Machine-learning estimates, not calculations

Calculations on Fe(100) [Im-3m] on a BaAg5(0001) [P6/mmm] substrate with ML-predicted r2SCAN+rVV10 yield a work of separation of 2.02 J/m². With ML-predicted r2SCAN+rVV10, we obtain for LaCu2(10-11) [P6/mmm] on a HfW2(100) [Fd-3m] substrate a work of separation of 3.49 J/m². Calculations on Os(10-10) [P63/mmc] on a ThP(100) [Fm-3m] substrate with ML-predicted r2SCAN+rVV10 yield a work of separation of 4.26 J/m². Calculations on V3Sb(110) [Pm-3n] on a W(110) [Im-3m] substrate with ML-predicted r2SCAN+rVV10 yield a work of separation of 6.04 J/m². With ML-predicted r2SCAN+rVV10, we obtain for Ba3V2O8(01-12) [R-3m] on a PrScO3(100) [Pnma] substrate a work of separation of 1.23 J/m². Calculations on Pna21 ZnCl2(110) on I4/mmm XeF2(101) with ML-predicted r2SCAN+rVV10 yield a work of separation of 0.23 J/m². Calculations on Cmcm VB(111) on C2/m CuAl(11-2) with ML-predicted r2SCAN+rVV10 yield a work of separation of 3.34 J/m². With ML-predicted r2SCAN+rVV10, we obtain for Fd-3m LaRh2(111) on P6/mmm TiB2(0001) a work of separation of 4.54 J/m². Calculations on P4/nmm TaMoN(001) on P42/n Ag4SiO4(111) with ML-predicted r2SCAN+rVV10 (remark: this method failed a lab check: work of separation) yield a work of separation of 1.58 J/m². With ML-predicted r2SCAN+rVV10, we obtain for ZrGe(110) [Pnma] on an Os(10-11) [P63/mmc] substrate a work of separation of 4.07 J/m². Calculations on I41/amd Sn(100) on P63/m Ba4Ta2O9(10-10) with ML-predicted r2SCAN+rVV10 (remark: this method failed a lab check: work of separation) yield a work of separation of 0.49 J/m². With ML-predicted r2SCAN+rVV10, we obtain for ScF3(100) [Pm-3m] on a Rb3AuO(100) [Pm-3m] substrate a work of separation of 0.81 J/m². With ML-predicted r2SCAN+rVV10, we obtain for P-31m Ta2N(0001) on P312 SrGeTeO6(0001) (remark: this method failed a lab check: work of separation) a work of separation of 0.6 J/m². Calculations on Au(110) [Fm-3m] on a SiO2(001) [P41212] substrate with ML-predicted r2SCAN+rVV10 (remark: this method failed a lab check: work of separation) yield a work of separation of 1.17 J/m². Calculations on LaPd3(110) [Pm-3m] on a FeAs2(101) [Pnnm] substrate with ML-predicted r2SCAN+rVV10 (remark: this method failed a lab check: work of separation) yield a work of separation of 2.5 J/m². With ML-predicted r2SCAN+rVV10, we obtain for GeSb2Te4(0001) [R-3m] on a CsAuCl3(112) [I4/mmm] substrate a work of separation of 0.19 J/m². With ML-predicted r2SCAN+rVV10, we obtain for NaErS2(0001) [R-3m] on an AgLaOS(001) [P4/nmm] substrate a work of separation of 1.16 J/m². With ML-predicted r2SCAN+rVV10, we obtain for MoS2(0001) [P63/mmc] on an Ac2O3(0001) [P-3m1] substrate a work of separation of 0.87 J/m². Calculations on AgInSe2(101) [I-42d] on a Ca2ZnN2(001) [I4/mmm] substrate with ML-predicted r2SCAN+rVV10 yield a work of separation of 0.54 J/m². Calculations on Ir3Ge7(110) [Im-3m] on a MgPd(110) [Pm-3m] substrate with ML-predicted r2SCAN+rVV10 yield a work of separation of 2.38 J/m². With ML-predicted r2SCAN+rVV10, we obtain for PtSn(10-10) [P63/mmc] on a ZrSi2(021) [Cmcm] substrate a work of separation of 1.87 J/m². With ML-predicted r2SCAN+rVV10, we obtain for CdTe(110) [F-43m] on a CaF2(110) [Fm-3m] substrate a work of separation of 0.28 J/m². Calculations on Cr(111) [Im-3m] on a MoO2(001) [P42/mnm] substrate with ML-predicted r2SCAN+rVV10 yield a work of separation of 3.26 J/m². Calculations on TiB2(10-12) [P6/mmm] on a CuScS2(11-20) [P3m1] substrate with ML-predicted r2SCAN+rVV10 (remark: this method failed a lab check: work of separation) yield a work of separation of 2.72 J/m².